Please note that all values here are machine-learned estimates of the indicated method's results, not actual calculations or measurements. Some random noise has been added.

Based on ML-HSE06, the E_bind (neutral defects, positive means attraction) for a La–Hf defect pair (La_Si–Hfᵢ) in Si (silicon) is estimated at 2.3 eV.
When the Br-Ge pair (Br_O–Ge_Zn) in zinc monoxide is treated with ML-HSE06, the binding energy (positive if they attract) (between neutral defects) is about -1.53 eV.
For reference, the ML-r2SCAN interfacial work of separation for the interface between Cr(110) and A-type sesquioxide-type La2O3(0001) containing 3.7 atoms/nm² of chlorine (remark: not checked against measurements) is 0.62 J/m^2.
Result for the Fe(110)/Pd-terminated delafossite-type PdCoO2(0001) junction incorporating 13.1 chlorine atoms per square nanometre (remark: not checked against measurements), ML-r2SCAN level, relaxed separation energy per unit area: 1.9 J/m^2.
For the interface segregation energy (lowest-energy interface site minus semiconductor bulk site) of the C_Ge substitutional defect at the interface of Ni2Ga3 (relaxed from COD 7221118) on Ge(001) (remark: an idealized interface), ML-r2SCAN yields -0.77 eV.
Our ML-HSE06 estimate of the trapping energy (energy released when the neutral cluster binds one more neutral interstitial) for the vacancy-centred TeV cluster in Si with an extra sulfur atom between lattice sites attached is 4.6 eV.
